Surrogate-model predictions for known or invented materials.

With ML-HSE06, we obtain for C14H18F4I2N2S2 (P-1) a predicted minimum direct band gap of 4.4 eV.
With ML-r²SCAN, we obtain for hexagonal CsZn(CO3)F (P-6m2) a predicted minimum direct band gap of 4.6 eV.
Calculations on rhombohedral Ni3VO5 (R-3m) with ML-HSE06 yield a predicted minimum direct band gap of 2.8 eV.
With ML-HSE06, we obtain for tetragonal CsGa2Sr2Cl7 (I4/mmm) a predicted minimum direct band gap of 3.4 eV.
With ML-r2SCAN+rVV10, we obtain for monoclinic C20H14F2 (P21/c) a predicted minimum direct band gap of 2.6 eV.
Calculations on trigonal Sr2TeBr2 (P-3m1) with ML-r2SCAN+rVV10 yield a predicted minimum direct band gap of 3.7 eV.
With ML-rev-vdW-DF2, we obtain for Li5YSn14Se7S11 (P3m1) a predicted minimum direct band gap of 0.7 eV.
Calculations on RhInO3 perovskite with ML-r2SCAN+U yield a predicted minimum direct band gap of 1.2 eV.
With ML-r2SCAN+rVV10, we obtain for tetragonal Rb3TlBr4 (I4/mmm) a predicted minimum direct band gap of 3.7 eV.
With ML-r2SCAN+rVV10, we obtain for monoclinic C6H7NF6S2 (P2) a predicted minimum direct band gap of 3.9 eV.
With ML-r2SCAN+rVV10, we obtain for cubic BaGe2Se5 (Fd-3m) a predicted minimum direct band gap of 1.7 eV.
Calculations on cubic Rb12SiTe3F10 (Im-3m) with ML-HSE06 yield a predicted minimum direct band gap of 3.2 eV.
With ML-r2SCAN+rVV10, we obtain for tetragonal Hf2Be2Cd2S9 (P41212) a predicted minimum direct band gap of 1.3 eV.
With ML-HSE06, we obtain for Ba3Cr2HfO9 (C2) a predicted minimum direct band gap of 2.4 eV.
Calculations on orthorhombic BaGe2TeSe2 (Pnma) with ML-r2SCAN+rVV10 yield a predicted minimum direct band gap of 1.1 eV.
Calculations on monoclinic Sr2Ag2ThS5 (C2/m) with ML-r²SCAN yield a predicted minimum direct band gap of 1.8 eV.